Estimates, from a fitted model

Under ambient conditions, KBeSb has an ML-estimated electron effective mass of 0.396 m₀.
Under ambient conditions, AlAs3 has an ML-estimated total thermal conductivity of 0.9 W/m·K.
Under ambient conditions, CrOF (P42/mnm) has an ML-estimated lattice parameter c of 12.2 angstroms.
Under ambient conditions, Cu2CaK2Cl4 has an ML-estimated band gap of 3.77 eV.